According to ML-HSE06, a (121) slab of WFeO4 [Pnma] (from the bulk band edges) has an ionization potential of 6.63 eV. According to ML-r2SCAN, a (001) slab of Zr2Ba3O7 [I4/mmm] (from the bulk band edges) has an ionization potential of 4.05 eV. At the ML-HSE06 level, a (001) slab of W3Ba2O10 [C2/m] (from the bulk band edges) shows an ionization potential of 4.69 eV. At the ML-r2SCAN level, the (110) surface of Ca2PbO4 [Pbam] (from the bulk band edges) shows an ionization potential of 4.68 eV.